Calculated results with some random noise added

Compound; Symmetry; System; Functional; Remark; Result
monoclinic HfO2; -; complex of a Zr atom occupying a Hf site and a H interstitial; approximate HSE06; -; binding energy of the pair in charge state -1 0.13 eV
zinc-blende GaAs; F-43m; V_As-V_Ga pair; approximate HSE06; "v_As can rearrange into a lower defect; v_Ga can rearrange into a lower defect"; neutral complex dissociation energy 2.61 eV
wurtzite GaN; P63mc; Li_Ga substitution paired with a lithium atom at an interstitial site; approximate HSE06; -; binding energy (positive if they attract) (between neutral defects) 3.49 eV
alpha-quartz SiO2; P3221; nearest-neighbor pair of an extra, interstitial lithium atom and magnesium on the silicon site; approximate HSE06; the host may rearrange around Mg_Si(0); binding energy with pair and constituents neutral 7.58 eV
silicon; -; 1NN complex of the Se-on-Si substitution with As occupying one Si site; approximate HSE06; -; energy gain upon As_Si(+1) + Se_Si(0) + e⁻ → As_Si–Se_Si(0) 0.77 eV
4H-SiC; -; complex of S at a C site and a C atom at an interstitial site; approximate HSE06; S_C–C_i(+2) is lower with its parts further apart; defect-pair binding energy for S_C(+2) + C_i(0) → S_C–C_i(+2) -0.22 eV